Machine-learning estimates, not calculations

compound	method	remark	work of separation [J/m²]
Pm-3m Ti3AlN(100) on I4/mcm Ta2B(211)	ML-r2SCAN+rVV10	-	3.98
Ba₂ZrS₄ (001) [I4/mmm] deposited on AgCoO₂ (0001) [P6₃/mmc]	ML-r2SCAN+rVV10	-	1.44
Sr₂Nb₅O₉ (001) [P4/mmm] deposited on LaOCl (001) [P4/nmm]	ML-r2SCAN+rVV10	this method failed a lab check: work of separation	0.92
Ti₃AlN (100) [Pm3̄m] deposited on Bi₂GeO₅ (100) [Cmc2₁]	ML-r2SCAN+rVV10	this method failed a lab check: work of separation	3.33
Fd-3m Gd2Ti2O7(100) on P-421m BaS3(001)	ML-r2SCAN+rVV10	-	0.94
Mo₃Si (110) [Pm3̄n] deposited on Sr₃GeO (010) [Pnma]	ML-r2SCAN+rVV10	this method failed a lab check: work of separation	1.84
Pm-3m SrMg(111) on Pca21 HfO2(210)	ML-r2SCAN+rVV10	this method failed a lab check: work of separation	1.71
NbO (100) [Pm3̄m] deposited on VNi₃ (001) [I4/mmm]	ML-r2SCAN+rVV10	-	4.57
V₂GaC (0001) [P6₃/mmc] deposited on Pt₂Ge (112̄1) [P6̄2m]	ML-r2SCAN+rVV10	-	4.89
I4/m Hf5Te4(110) on Fm-3m CsH(110)	ML-r2SCAN+rVV10	this method failed a lab check: work of separation	0.71
ScB₁₂ (111) [Fm3̄m] deposited on La₂GeI₂ (0001) [R3̄m]	ML-r2SCAN+rVV10	this method failed a lab check: work of separation	0.32
Fm-3m PmPo(100) on Fm-3m MnS(100)	ML-r2SCAN+rVV10	this method failed a lab check: work of separation	0.91
Fm-3m YSb(100) on R-3m PtCoO2(11-20)	ML-r2SCAN+rVV10	-	2.37
Ti₂AlC (0001) [P6₃/mmc] deposited on Mo₂C (010) [Pbcn]	ML-r2SCAN+rVV10	-	4.83
Pt (111) [Fm3̄m] deposited on Li₃P (0001) [P6₃/mmc]	ML-r2SCAN+rVV10	this method failed a lab check: work of separation	1.9
YCo₅ (101̄0) [P6/mmm] deposited on Zr₃O (112̄3) [R3̄c]	ML-r2SCAN+rVV10	-	4.95
TiSb₂ (110) [I4/mcm] deposited on Ta₂C (011̄1) [P3̄m1]	ML-r2SCAN+rVV10	-	2.44
P63/mmc Hf(10-10) on Pna21 ZnGeN2(100)	ML-r2SCAN+rVV10	this method failed a lab check: work of separation	4.2
interface between Ta (110) and PbO (001) (litharge structure)	ML-r2SCAN+rVV10	this method failed a lab check: a work of adhesion's change between two substrates	0.81
I4/mmm SrGa4(101) on Fm-3m Cs2TeCl6(110)	ML-r2SCAN+rVV10	this method failed a lab check: work of separation	1.21
Pnma TiSi(001) on P21/c Co2Al9(101)	ML-r2SCAN+rVV10	-	3.36
BaS (100) [Fm3̄m] deposited on CdF₂ (111) [Fm3̄m]	ML-r2SCAN+rVV10	-	0.69
Pm-3m CuAu3(110) on F-43m AlAs(110)	ML-r2SCAN+rVV10	this method failed a lab check: work of separation	1.81
interface between Pd (111) and TeO₂ (101) (paratellurite structure)	ML-r2SCAN+rVV10	this method failed a lab check: a work of adhesion's change between two substrates	1.11
Pm-3m LaZn(110) on Pm-3m HfRu(110)	ML-r2SCAN+rVV10	-	2.92
TiB₂ (101̄2) [P6/mmm] deposited on SrMg (110) [Pm3̄m]	ML-r2SCAN+rVV10	-	2.17
SnTe (100) [Fm3̄m] deposited on ZnIn₂Te₄ (100) [I4̄]	ML-r2SCAN+rVV10	-	0.4
Pm-3m ScPt(111) on P6/mmm LaGa2(10-11)	ML-r2SCAN+rVV10	-	2.44
Cr (100) [Im3̄m] deposited on AgCoO₂ (0001) [P6₃/mmc]	ML-r2SCAN+rVV10	this method failed a lab check: work of separation	2.17
MnPt (001) [P4/mmm] deposited on InGaP₂ (001) [P4̄m2] [zincblende (100)]	ML-r2SCAN+rVV10	this method failed a lab check: work of separation	2.58
FeSi (110) [P2₁3] deposited on GaP (110) [F4̄3m]	ML-r2SCAN+rVV10	-	1.92
TiSe₂ (0001) [P3̄m1] deposited on YNi₂ (111) [Fd3̄m]	ML-r2SCAN+rVV10	-	2.36